## FePtRhSbAs4 (P3)
ML-r2SCAN+rVV10 results
energy of formation: -0.3 eV per atom

## ScInO3 (I41/amd)
ML-HSE06 results
remark: without LO-TO splitting
top optical phonon: 675 cm⁻¹

## Au2Bi on SiGe(110)
ML-r2SCAN with HSE06 band edges results
remark: this method failed a lab check
electron barrier: 0.9 eV

## Sr3Mg11Ga3Ge3B4 (I4mm)
ML-r²SCAN results
plasma frequency: 3.0 eV